GaErF6 (space group R-3, no. 148); ML-r²SCAN; vib. free energy (298 K): 12 meV/atom
Nb2PdIn (space group Pmma, no. 51); ML-r²SCAN; vib. free energy (298 K): -31 meV/atom
LiLa3Ag2Se3S3 (space group R3m, no. 160); ML-r²SCAN; vib. free energy (298 K): -40 meV/atom
TlGaO2 (space group P21/m, no. 11); ML-r²SCAN; vib. free energy (298 K): 6 meV/atom
MoAsN (space group Pmm2, no. 25); ML-r²SCAN; vib. free energy (298 K): 35 meV/atom
Nb2O (space group P-3m1, no. 164); ML-r²SCAN; vib. free energy (298 K): 16 meV/atom
Ag2BeSiSe4 (space group I-4); ML-r²SCAN+rVV10; vib. free energy (298 K): -25 meV/atom
MgWMoN4 (space group R3m, no. 160); ML-r²SCAN; vib. free energy (298 K): 73 meV/atom
Cs4Cu3Br4F6 (space group C2, no. 5); ML-r²SCAN; vib. free energy (298 K): -43 meV/atom
Na8SnSb4 (space group Fd-3m, no. 227); ML-r²SCAN+rVV10; vib. free energy (298 K): -49 meV/atom
MnTa2F12 (space group P-1); ML-r²SCAN+rVV10; vib. free energy (298 K): 13 meV/atom
O6H6GaN5 (space group Pmmn); ML-r²SCAN+rVV10; vib. free energy (298 K): 150 meV/atom
CsLa2TaO6 (space group C2/m, no. 12); ML-r²SCAN; vib. free energy (298 K): 14 meV/atom
KZr2Te6O2 (space group Cmce, no. 64); ML-r²SCAN+rVV10; vib. free energy (298 K): -37 meV/atom
Cs2AgSb (space group C2, no. 5); ML-r²SCAN+rVV10; vib. free energy (298 K): -96 meV/atom
Sr4ThTaP2O13 (space group P212121, no. 19); ML-r²SCAN; vib. free energy (298 K): 38 meV/atom